# Neural-network predictions for materials that may not exist (not calculations)

In4Ga2Ni3Pd3O18 [R-3], neutral O vacancy, O-rich / ML-r2SCAN+U / formation energy E_f: 2.5 eV